Properties predicted by machine learning:

| compound | space group | system | theory | remark | result |
|---|---|---|---|---|---|
| Al0.125Ga0.875As0.4375Sb0.5625/Al0.125Ga0.875As0.9375Sb0.0625 on InP(001) | - | - | ML-HSE06+SOC | this method failed a lab check | hole barrier from the first layer into the second 0.23 eV |
| Ga5Ag3Hf2(130) | Ibam | - | ML-r2SCAN | - | surface energy 1.05 J/m² |
| Hf30La70 metallic glass | - | - | ML-r2SCAN | a learned potential made the glass | density 7.86 g/cm³ |
| Pt2Ge on Si(001), with segregated Ge | - | - | ML-r²SCAN with HSE06 band edges | this method failed a lab check | electron barrier 0.63 eV |
| Re(0001)/KDyS2(10-14) interface | - | - | ML-r²SCAN+rVV10 | this method failed a lab check | work of separation 1.31 J/m² |
| CuSe2(010)/SrGeO3(100) interface | - | - | ML-r²SCAN+rVV10 | this method failed a lab check | work of separation 0.36 J/m² |
| amorphous Zn76Al13As11 oxide | - | - | ML-r²SCAN+rVV10 | a learned potential made the glass | density 5.04 g/cm³ |
| amorphous Sb49Ge17Se34 | - | - | ML-r²SCAN+rVV10 | a learned potential made the glass | formation energy -0.02 eV/atom |
| C16H16I2O14Zn2 | C2 | - | ML-r2SCAN | without LO-TO splitting | highest zone-center phonon frequency 3562 cm⁻¹ |
| C21H21NO | P1 | - | ML-r²SCAN+rVV10 | - | mean electron effective mass 6.6 electron masses |
| Al2Ge2O7(11-1) with a Pt3Si(110) overlayer | - | - | ML-r²SCAN+rVV10 with HSE06 band edges | this method failed a lab check | electron barrier 1.94 eV |
| Ba2MgTaO6 | Fm-3m | - | ML-r2SCAN | - | bulk modulus 131 GPa |
| La2Ni3Sn5 | Ibam | (010) surface | ML-r2SCAN | - | work function 3.96 eV |
| MnLiP2O7 | C2 | - | ML-r²SCAN+U | - | hole mass 4.3 m_e |
| amorphous Hf35Al26Zr25La14 oxynitride with 65% N | - | - | ML-r²SCAN+rVV10 | a learned potential made the glass | Young's modulus 142 GPa |
| La5P4S | I4/mmm | - | ML-r²SCAN+rVV10 | - | estimated band gap 0.00 eV |
| Lu3SbTe2 | R-3m | - | ML-r²SCAN+rVV10, quasi-harmonic to first order | - | mean linear thermal expansion at 300 K by r2SCAN 11.6 10⁻⁶/K |
| PtSe2 | Pnma | neutral missing selenium atom (v_Se), in the selenium-rich limit | ML-HSE06+D3 | - | formation energy 2.02 eV |
| ordered Ga0.25Al0.75As | P-43m | missing gallium atom (v_Ga) | ML-r²SCAN with HSE06 band edges | further charges may be stable | transition level above valence band (+1/0) 0.47 eV |
| Li3Rh2NpSe6 | C2/m | - | ML-r2SCAN | - | bulk modulus 55 GPa |
| a-Se55Ge27Te18 | - | - | ML-r²SCAN+D3 | a learned potential made the glass | formation energy -0.11 eV/atom |
| SnTiMn2Ba4O11 | R-3c | aluminum replacing barium (Al_Ba) | ML-DD-RSH-CAM | further charges may be stable | transition level above valence band (0/-1) 3.23 eV |
| Ni71B23W6 metallic glass | - | - | ML-r2SCAN | a learned potential made the glass | density 9.41 g/cm³ |
| Sr(001) on ZrO2-ended BaZrO3(001) (cubic perovskite structure) | - | - | ML-r²SCAN+rVV10 | this method failed a lab check | work of separation 1.19 J/m² |